# Machine-learning estimates (not calculations)

We ran ML-HSE06 on H₆TeO₆ (P2₁/c, No. 14) and found that its predicted band gap is 5.23 eV. We ran ML-r²SCAN on a neutral N vacancy (V_N) in SrSiN₂ (I-42d, No. 122) (N-rich) and found that its formation energy is 4.98 eV. We ran ML-r2SCAN+rVV10 on Tl(0001) on MgGa2O4(001) (spinel structure) (remark: this method failed a lab check) and found that its work of separation is 0.50 J/m². We ran ML-r2SCAN+U on Ce2NBr3 (Ibam) (remark: without LO-TO splitting) and found that its highest zone-center phonon frequency is 523 cm⁻¹. When the CoAl(110)/LaScO₃(100) interface is calculated with ML-r2SCAN+rVV10 with HSE06 band edges, the electron barrier is 2.26 eV. When Se-site As (As_Se) in CuAlP₂Se₆ (R3, No. 146) is calculated with ML-HSE06 (remark: further charges may be stable), the transition level above valence band (+1/0) is 0.42 eV. We ran ML-r²SCAN on the La–Be antisite pair in La₄Be₅B₁₁O₂₇F (P1, No. 1) (charge: 0) and found that its energy to exchange two nearby atoms is 4.73 eV. When AlRu₂Au (P4/mmm, No. 123) is calculated with ML-r²SCAN, the shear modulus is 95 GPa. When Fm-3m Co2MnSn(100) on C2/m Sc2Si2O7(110) is calculated with ML-r2SCAN+rVV10 with HSE06 band edges (remark: this method failed a lab check), the electron barrier is 1.65 eV. When a-SiO₂/a-HfO₂ (oxide layer: 50% Lu + 50% Y) is calculated with ML-r²SCAN (remark: a learned potential made the glass; this method failed a lab check; the HfO2 is largely crystalline), the threshold shift is -0.312 V. When Ta₉O₂₁(AsO₄) (I-4, No. 82) is calculated with ML-r²SCAN, the bulk modulus is 192 GPa. When AuS₂Br₂ (P-1, No. 2) is calculated with ML-r2SCAN+rVV10, the formation energy is -0.09 eV per atom.